Estimated by a model fitted to DFT

## 4H-SiC, nitrogen diffusing interstitially, 2- charge state
ML-estimated r2SCAN results
migration barrier: 2.45 eV